Estimates, from a fitted model

# ML-estimated formation enthalpy [eV atom⁻¹]
Th₅Np₃O₈ is -3.10
KTh₂Te₆ is -1.22
H₂Se₄U is -0.65
tetragonal AcH₂ (I4/mmm) is -0.69
PdSi₂Th is -0.85
ThSn is -0.70
ThPo is -1.06
orthorhombic Th₆Mg₇ (Pbam) is -0.08